# Learned estimates of DFT results

[ML-r2SCAN+rVV10] LaScTe6 in Pmmn, (100) surface: surface formation energy = 0.38 J/m2
[ML-r2SCAN] S2BP in I-42d, (001) facet: surface formation energy = 0.40 J/m2
[ML-r2SCAN] LiYS2 in R-3m, (10-14) surface: surface formation energy = 0.49 J/m2
[ML-r2SCAN] SrMgSmRuS6 in Pc, (010) facet: surface formation energy = 0.62 J/m2